Learned estimates of DFT results for known or invented materials

ML-r2SCAN+rVV10 predicts that zircon-type NbBO4(100) on top of trigonal PtS2(0001) (remark: this method failed a lab check) has a work of separation per unit area of 0.36 J/m^2. ML-DFT-r2SCAN gives orthorhombic intermetallic Hf3V2Al6 (space group Pmmn) a formation energy per atom of -0.40 eV/atom. ML-r2SCAN+rVV10 gives a-Sb-Sr-Se (35 at.% Sr and 28 at.% Se, balance Sb) (remark: a learned potential made the glass) an elastic modulus of 33.7 GPa. ML-DFT-r2SCAN gives the point defect V_Ge^0 in triclinic Co8GeSi7 (space group P-1) (at the Ge-rich extreme) a formation energy of 1.61 eV. ML-r2SCAN+rVV10 predicts that monoclinic In2AlAs3 (indium aluminum arsenide) (space group Cc) has an electron effective mass m* of 0.073 mₑ. ML-r2SCAN+rVV10 gives Li(110) on Li3PO4(110) (lithiophosphate structure) (remark: this method failed a lab check) an interface separation energy of 0.51 J/m^2. ML-r2SCAN+rVV10 predicts that the (1 0 0) facet of triclinic ScNb3O8 (scandium niobium oxide) (space group P-1) has a surface formation energy of 1.20 J/m^2. ML-r2SCAN+rVV10 gives amorphous Te81W19 oxide (remark: a learned potential made the glass) an elastic modulus of 47.5 GPa.